Estimates, from a fitted model

Columns: ML-estimated band gap [eV]; ML-estimated coefficient of thermal conductivity [W/(m K)]; ML-estimated bulk modulus [gigapascals]
GeCoS3 (R-3) is 1.67, 4.18, 39.2
Cd0.81Hg0.19Te (cadmium mercury telluride) is 0.84, 1.25, 40.0
CdEuKSe3 is 1.72, 1.26, 30.9
TaGeRh (F-43m) is 1.44, 11.2, 188
SmBi(SbO4)2 is 3.21, 2.39, 130
Ba9Hf3Ge2Se19 is 1.69, 0.52, 39.3
BaCu2Sn0.4Ge0.6Se4 is 1.68, 0.67, 46.3
Mn0.95La1.05AsO4 is 2.89, 1.92, 87